Output of a DFT surrogate for known or invented materials:

We ran ML-r2SCAN+rVV10 on the neutral gallium vacancy (V_{Ga}) in ZnGa2Te4 (zinc gallium telluride) (I-4) (Ga-rich) and found that its energy of formation is 2.7 eV.

We ran ML-r²SCAN on a neutral P vacancy in BaCu2P4 (Fddd) (P-rich) and found that its energy of formation is 1.5 eV.

When the neutral nitrogen vacancy (V_{N}) in ZnSiN2 (zinc silicon nitride) (Pna21) (N-rich) is calculated with ML-r²SCAN, the energy of formation is 5.5 eV.

When a neutral Pr vacancy in PrBi3 (Pm-3m) (Pr-rich) is calculated with ML-r2SCAN+rVV10, the energy of formation is 3.0 eV.

We ran ML-r²SCAN on the neutral copper vacancy (V_{Cu}) in CuGa2Ge2N9Si3 (P-4m2) (Cu-rich) and found that its energy of formation is 0.4 eV.

We ran ML-r2SCAN+rVV10 on the neutral selenium vacancy (V_{Se}) in As2Co3Se2Sn3Te2 (R-3m) (Se-rich) and found that its energy of formation is 2.6 eV.

We ran ML-r²SCAN on the neutral tin vacancy (V_{Sn}) in Hf2Mn18Sn18Ti (Ibam) (Sn-rich) and found that its energy of formation is 1.2 eV.

We ran ML-r²SCAN on the neutral germanium vacancy (V_{Ge}) in GeRh2 (Pnma) (Ge-rich) and found that its energy of formation is 3.0 eV.

When the neutral platinum vacancy (V_{Pt}) in IrPt3Sc4 (I4/m) (Pt-rich) is calculated with ML-r²SCAN, the energy of formation is 2.1 eV.

When a neutral Nb vacancy in Nb5Co3B (P63/mcm) (Nb-rich) is calculated with ML-r²SCAN, the energy of formation is 2.8 eV.

When the neutral sulfur vacancy (V_{S}) in corundum-type indium(III) sulfide (S-rich) is calculated with ML-r2SCAN+rVV10, the energy of formation is 2.3 eV.

When the neutral antimony vacancy (V_{Sb}) in C12La21Sb7W8 (Immm) (Sb-rich) is calculated with ML-r²SCAN, the energy of formation is 3.4 eV.